Surrogate-model predictions

When Mo2GaC(0001) (P63/mmc) covered by PdSi(011) (Pnma) is calculated with surrogate r2SCAN+rVV10, the interfacial work of separation is 3.89 J m-2. When Bi2O2Te(112) (I4/mmm) covered by Cd(0001) (P63/mmc) is calculated with surrogate r2SCAN+rVV10 (remark: this method failed a lab check: work of separation), the interfacial work of separation is 0.65 J m-2.